Nb$_{0.47}$Si$_{0.39}$Zr$_{0.14}$O$_{2.23}$ glass; ML-r2SCAN (remark: a learned potential made the glass); static dielectric constant: 11.7